# Properties predicted by machine learning for real and hypothetical materials (not first-principles results)

| formula | theory | remark | result |
|---|---|---|---|
| LaLuO3–SrSnO3 heterointerface on CaZr0.75Ti0.25O3(001) | an ML model of a dielectric-dependent hybrid + SOC | this method failed a lab check | band offset VBM(LaLuO3) − VBM(SrSnO3) 1.26 eV |
| KNbO3–BaSnO3 heterointerface on SrTiO3(001) | an ML model of a dielectric-dependent hybrid + SOC | this method failed a lab check | band offset VBM(KNbO3) − VBM(BaSnO3) 0.44 eV |
| β-Al0.5In0.5GaO3–β-Ga2O3 heterointerface on β-AlIn0.25Ga0.75O3(−201) | an ML model of a dielectric-dependent hybrid + SOC | this method failed a lab check | band offset VBM(β-Al0.5In0.5GaO3) − VBM(β-Ga2O3) 0.43 eV |
| La0.5Y0.5ScO3–SrGeO3 heterointerface on YScO3(001) | an ML model of a dielectric-dependent hybrid + SOC | this method failed a lab check | band offset VBM(La0.5Y0.5ScO3) − VBM(SrGeO3) -0.05 eV |
| SrTiO3–La0.5Bi0.5Al0.5Ga0.5O3 heterointerface on BiIn0.75Lu0.25O3(001) | an ML model of a dielectric-dependent hybrid + SOC | this method failed a lab check | band offset VBM(SrTiO3) − VBM(La0.5Bi0.5Al0.5Ga0.5O3) 0.08 eV |
| β-Al0.5Ga1.5O3/β-Al1.5In0.5O3 on β-Al0.75Ga1.25O3(−201) | an ML model of a dielectric-dependent hybrid + SOC | this method failed a lab check | band offset VBM(β-Al0.5Ga1.5O3) − VBM(β-Al1.5In0.5O3) -0.05 eV |
| AgTa0.5Nb0.5O3/BiAlO3 on SrTiO3(001) | an ML model of a dielectric-dependent hybrid + SOC | this method failed a lab check | band offset VBM(AgTa0.5Nb0.5O3) − VBM(BiAlO3) 0.22 eV |
| β-Al0.25In0.5Ga1.25O3/β-In0.25Ga1.75O3 on β-AlGaO3(001) | an ML model of a dielectric-dependent hybrid + SOC | this method failed a lab check | band offset VBM(β-Al0.25In0.5Ga1.25O3) − VBM(β-In0.25Ga1.75O3) 0.21 eV |
| LaGa0.75Sc0.25O3/KTaO3 on BaTiO3(001) | an ML model of a dielectric-dependent hybrid + SOC | this method failed a lab check | band offset VBM(LaGa0.75Sc0.25O3) − VBM(KTaO3) 0.09 eV |
| β-Al0.5In0.5GaO3–β-(Al0.625Ga0.375)2O3 heterointerface on β-Al0.5In0.5GaO3(010) | an ML model of a dielectric-dependent hybrid + SOC | this method failed a lab check | band offset VBM(β-Al0.5In0.5GaO3) − VBM(β-Al1.25Ga0.75O3) 0.24 eV |
| SrHfO3–LaScO3 heterointerface on KTa0.5Sb0.5O3(001) | an ML model of a dielectric-dependent hybrid + SOC | this method failed a lab check | band offset VBM(SrHfO3) − VBM(LaScO3) -0.51 eV |
| β-(Al0.75Ga0.25)2O3–β-(Al0.375Ga0.625)2O3 heterointerface on β-Ga2O3(001) | an ML model of a dielectric-dependent hybrid + SOC | this method failed a lab check | band offset VBM(β-Al1.5Ga0.5O3) − VBM(β-Al0.75Ga1.25O3) -0.22 eV |
| PbZr0.25Hf0.75O3–KNbO3 heterointerface on CaZrO3(001) | an ML model of a dielectric-dependent hybrid + SOC | this method failed a lab check | band offset VBM(PbZr0.25Hf0.75O3) − VBM(KNbO3) 0.73 eV |
| SrHf0.75Ge0.25O3/LaAlO3 on KNbO3(001) | an ML model of a dielectric-dependent hybrid + SOC | this method failed a lab check | band offset VBM(SrHf0.75Ge0.25O3) − VBM(LaAlO3) -0.49 eV |
| LaAl0.5In0.5O3–KTaO3 heterointerface on SrTiO3(001) | an ML model of a dielectric-dependent hybrid + SOC | this method failed a lab check | band offset VBM(LaAl0.5In0.5O3) − VBM(KTaO3) 0.08 eV |
| β-AlIn0.5Ga0.5O3–β-(Al0.75In0.25)2O3 heterointerface on β-AlGaO3(010) | an ML model of a dielectric-dependent hybrid + SOC | this method failed a lab check | band offset VBM(β-AlIn0.5Ga0.5O3) − VBM(β-Al1.5In0.5O3) 0.22 eV |
| NaNb0.75Sb0.25O3–SrSnO3 heterointerface on SrTiO3(001) | an ML model of a dielectric-dependent hybrid + SOC | this method failed a lab check | band offset VBM(NaNb0.75Sb0.25O3) − VBM(SrSnO3) 0.38 eV |
| LaAl0.75Sc0.25O3–CaSnO3 heterointerface on CaZr0.5Ge0.5O3(001) | an ML model of a dielectric-dependent hybrid + SOC | this method failed a lab check | band offset VBM(LaAl0.75Sc0.25O3) − VBM(CaSnO3) 0.83 eV |
| NaTaO3–K0.5Ag0.5NbO3 heterointerface on KTaO3(001) | an ML model of a dielectric-dependent hybrid + SOC | this method failed a lab check | band offset VBM(NaTaO3) − VBM(K0.5Ag0.5NbO3) -0.48 eV |
| β-AlLuO3–β-(Al0.25Ga0.75)2O3 heterointerface on β-AlIn0.25Ga0.75O3(010) | an ML model of a dielectric-dependent hybrid + SOC | this method failed a lab check | band offset VBM(β-AlLuO3) − VBM(β-Al0.5Ga1.5O3) 0.22 eV |
| Ca0.5Pb0.5Zr0.25Ti0.75O3–Sr0.5Pb0.5Zr0.25Hf0.75O3 heterointerface on Sr0.5Pb0.5HfO3(001) | an ML model of a dielectric-dependent hybrid + SOC | this method failed a lab check | band offset VBM(Ca0.5Pb0.5Zr0.25Ti0.75O3) − VBM(Sr0.5Pb0.5Zr0.25Hf0.75O3) 0.26 eV |
| NaTaO3/LaScO3 on SrSnO3(001) | an ML model of a dielectric-dependent hybrid + SOC | this method failed a lab check | band offset VBM(NaTaO3) − VBM(LaScO3) 0.02 eV |
| β-Al0.25In0.5Ga1.25O3/β-Al1.25In0.5Ga0.25O3 on β-Ga2O3(001) | an ML model of a dielectric-dependent hybrid + SOC | this method failed a lab check | band offset VBM(β-Al0.25In0.5Ga1.25O3) − VBM(β-Al1.25In0.5Ga0.25O3) 0.31 eV |
| β-Ga2O3–β-AlGaO3 heterointerface on β-Al1.25Ga0.75O3(−201) | an ML model of a dielectric-dependent hybrid + SOC | this method failed a lab check | band offset VBM(β-Ga2O3) − VBM(β-AlGaO3) 0.22 eV |